Machine-learning estimates, not calculations

formula; symmetry; system; theory; remark; result
polar orthorhombic HfO2; Pca21; N on O's site next to Sn on Hf's site; estimated HSE06; -; complex binding energy for total charge -1 0.34 eV
wurtzite GaN; -; -1 state of B on interstitial sites; ML-predicted HSE06; -; kinetic barrier to long-range diffusion 1.84 eV
zinc-blende InP; -; +2 state of diffusing Mo interstitials; ML-r2SCAN; -; diffusion barrier 1.22 eV
β-Ga2O3; -; Mn_i defect with the Mn_i defect as its nearest neighbour; estimated HSE06; shallow levels aren't counted; transition level for +1/0 relative to the VBM 3.7 eV
bixbyite Y2O3; -; Cu substituting for Y and W on the Y sublattice side by side; ML-predicted HSE06; shallow levels aren't counted; transition level below conduction band (0/-1) 2.13 eV
α-Al2O3; -; Fe_Al-Ga_Al complex; surrogate HSE06; -; energy lowering upon pairing, Fe_Al(-1) + Ga_Al(0) → Fe_Al–Ga_Al(-1) 0.02 eV
Si (silicon); -; substitutional S atom paired with a substitutional vanadium atom; ML-estimated HSE06; -; Eb for (S(Si)-vanadium(Si))^× formed from S(Si)^× + vanadium(Si)^× (energy released on pairing) 1.57 eV
HfZrO4; Pc; Mg on Hf's site next to Sb on Hf's site, an ordered alloy; ML-predicted HSE06; -; equilibrium binding energy at the host's own trapped hole's level -0.03 eV
bixbyite In2O3; -; +2 state of the interstitial Ti atom; surrogate r2SCAN; -; kinetic barrier to long-range diffusion 1.67 eV
4H-SiC; P63mc; Cu_i defect immediately neighbouring Mg at a site normally held by C; surrogate HSE06; shallow levels aren't counted; ε(+3/+2) above the valence band maximum 0.04 eV
La2O3; -; Cu_i in the -1 charge state, hexagonal; ML-r2SCAN; -; kinetic barrier to long-range diffusion 0.84 eV
orthorhombic NiSi; -; Co(Si) diffusing via V(Si); ML-predicted r2SCAN; -; rate-limiting migration barrier 1.76 eV
zinc-blende SiGe; F-43m; first-neighbour pair formed by the C_Ge substitutional defect and Mg at a site normally held by Ge, an ordered alloy; ML-HSE06; -; neutral binding energy 0.54 eV
diamond; -; complex of a C interstitial and a Cr atom at an interstitial site; surrogate HSE06; -; reaction energy gain for C_i(0) + Cr_i(+2) → C_i–Cr_i(+2) 3.54 eV
GaSb; -; 0 state of the Si interstitial, zinc-blende; ML-r2SCAN; -; activation energy for migration 0.57 eV
diamond-cubic Ge; -; extra Fe atom between lattice sites next to an empty Ge lattice site; ML-estimated HSE06; shallow levels aren't counted; 0/-1 level, VBM-referenced 0.19 eV
zinc-blende AlAs; -; Ga_int [+3]; surrogate r2SCAN; -; hopping barrier for long-range diffusion 1.16 eV
cubic ZnSe; -; interstitial Cl next to interstitial O; surrogate HSE06; -; binding energy (attraction positive) for Cl_i(-1) + O_i(0) → Cl_i–O_i(-1) 0.39 eV
HfSiO4; I41/amd; nearest-neighbour pair of F at a site normally held by O and an interstitial Cl atom; surrogate HSE06; -; charge-conserving binding energy for F_O(+1) + Cl_i(+1) → F_O–Cl_i(+2) 0.11 eV
MgO; -; Pt atom at an interstitial site in charge state +2, rock-salt; ML-estimated r2SCAN; -; long-range migration barrier 1.24 eV
ZnS; -; Si interstitial with charge 0, zinc-blende; estimated r2SCAN; -; diffusion barrier 0.84 eV
rutile TiO2; -; -1 state of Mn_Ti + V_Ti complex; ML-r2SCAN; -; kinetic barrier to long-range diffusion 1.97 eV
BeO; P63mc; Ti migration by the interstitial mechanism, wurtzite, charge +1; ML-r2SCAN; -; migration enthalpy 1.42 eV
β-Si3N4; -; first-neighbour pair formed by a single Li interstitial and O at a site normally held by N; estimated HSE06; shallow levels aren't counted; +2/0 level relative to the VBM 2.75 eV
GaAs; F-43m; interstitial Co diffusion, zinc-blende, charge +3; ML-estimated HSE06; -; diffusion barrier 1.09 eV
ZrO2; P42/nmc; migration of interstitial Se, tetragonal, charge 0; surrogate r2SCAN; -; migration barrier 0.98 eV
CdTe; F-43m; N migration by the interstitial mechanism, zinc-blende, charge +1; ML-estimated r2SCAN; -; long-range migration barrier 0.79 eV
InGaZnO4; P2/m; one Ca atom in place of a host Ga atom and a vacancy on the In sublattice side by side, an ordered alloy; ML-HSE06; -; binding energy for Ca_Ga(-1) + v_In(0) → Ca_Ga–v_In(-1) 0.64 eV
AlN; -; B atom at an interstitial site [+1], wurtzite; estimated r2SCAN; -; migration barrier 1.29 eV
tetragonal SnO; -; nearest-neighbour configuration of one In atom in place of a host Sn atom and substitutional Mo on the Sn site; ML-predicted HSE06; -; Fermi-level-dependent binding energy at the valence band's top 0.48 eV
CuAu-type InGaAs2; -; Cd on Ga's site next to interstitial Cr, an ordered alloy; estimated HSE06; -; binding energy (positive if they attract) (Cd_Ga(-1) + Cr_i(+2) → Cd_Ga–Cr_i(+1)) 0.78 eV
SiO2; P3221; interstitial C with charge +2, α-quartz; ML-estimated r2SCAN; -; migration enthalpy 1.46 eV